Estimates for ideal, clean interfaces

WC(10-10) (P-6m2) grown on PbBrF(001) (P4/nmm) / surrogate r2SCAN+rVV10 (remark: this method failed a lab check: work of separation) / work of separation: 0.3 J/m²
R-3m B6O(10-11) on Pnma SnS(100) / surrogate r2SCAN+rVV10 / work of separation: 1.6 J/m²
HfSiS(001) (P4/nmm) grown on HfGeO₄(001) (I4₁/a) / surrogate r2SCAN+rVV10 (remark: this method failed a lab check: work of separation) / work of separation: 1.3 J/m²
Fm-3m Co2FeAl(111) on P21/m PbTi3O7(100) / surrogate r2SCAN+rVV10 (remark: this method failed a lab check: work of separation) / work of separation: 1.3 J/m²
MgPd(110) (Pm-3m) grown on AlP(110) (F-43m) / surrogate r2SCAN+rVV10 (remark: this method failed a lab check: work of separation) / work of separation: 1.7 J/m²
InSb(110) (F-43m) grown on SrTe(100) (Fm-3m) / surrogate r2SCAN+rVV10 / work of separation: 0.3 J/m²
AlTi₄N₃(0001) (P6₃/mmc) grown on Re(10-11) (P6₃/mmc) / surrogate r2SCAN+rVV10 / work of separation: 6 J/m²
HfH₂(101) (I4/mmm) grown on CuInTe₂(110) (I-42d) / surrogate r2SCAN+rVV10 (remark: this method failed a lab check: work of separation) / work of separation: 1.2 J/m²
Ba₃MgNb₂O₉(10-12) (P-3m1) grown on GaAs(110) (F-43m) / surrogate r2SCAN+rVV10 / work of separation: 0.9 J/m²
ZrS(001) (P4/nmm) grown on W(100) (Pm-3n) / surrogate r2SCAN+rVV10 / work of separation: 3.3 J/m²
ZrGe₂(010) (Cmcm) grown on LaNi₂(111) (Fd-3m) / surrogate r2SCAN+rVV10 / work of separation: 2.8 J/m²
P63/mmc Cr2AlC(0001) on R-3m RbSmSe2(10-14) / surrogate r2SCAN+rVV10 (remark: this method failed a lab check: work of separation) / work of separation: 1.8 J/m²
Nb₆C₅(11-1) (C2/m) grown on ErSb(100) (Fm-3m) / surrogate r2SCAN+rVV10 / work of separation: 2 J/m²
Co₂Si(001) (Pnma) grown on Bi₄Se₃(0001) (R-3m) / surrogate r2SCAN+rVV10 / work of separation: 1.8 J/m²
N-terminated Ti₃AlN(111) (antiperovskite structure)–Ni(001) interface / surrogate r2SCAN+rVV10 (remark: this method has passed no lab check, and failed one on pairs that react) / work of separation: 4.1 J/m²
I41/a SrWO4(001) on P63mc ZnO(11-20) / surrogate r2SCAN+rVV10 / work of separation: 1.3 J/m²